junction between Ca0.5Pb0.5Sn0.75Ti0.25O3 and BiScO3, coherently strained to (001)-oriented La0.5Bi0.5ScO3 / an ML model of a dielectric-dependent hybrid with spin–orbit coupling (remark: this method failed a lab check) / hole barrier from the first layer into the second: -0.02 eV